compound  space group  case  theory  IP [eV]
orthorhombic SrO<sub>2</sub>  Cmmm, no. 65  (131) slab, from the bulk band edges  ML-r²SCAN  3.98
monoclinic KSn(C<sub>2</sub>O<sub>4</sub>)Cl  P2<sub>1</sub>/c, no. 14  (100) slab, from the bulk band edges  ML-HSE  6.44